These calculated values have been blurred a little, so none is exact

{"compound": "HfO2", "space_group": "Pca21", "system": "Sr on Hf's site next to interstitial H", "method": "approximate HSE06", "remark": "the host may rearrange around Sr_Hf–H_i(+2); the host may rearrange around Sr_Hf–H_i(+1)", "trap level Et − Ev (2+/+) [eV]": 0.61}
{"compound": "alpha-Al2O3", "system": "Ge replacing Al (GeAl)", "method": "approximate HSE06", "trap level Et − Ev (+/−) [eV]": 5.88}
{"compound": "rutile O2Ti", "system": "Ga replacing Ti adjacent to the H interstitial (Ga_Ti–H_i)", "method": "approximate HSE06", "remark": "sensitive to the host's soft mode", "E_bind (isolated defects minus complex) for Ga_Ti^- + H_i^0 → (Ga_Ti–H_i)^- [eV]": -0.05}
{"compound": "zinc-blende BN", "system": "diffusion of interstitial Cl, singly positive", "method": "approximate HSE06", "three-dimensional migration energy [eV]": 2.81}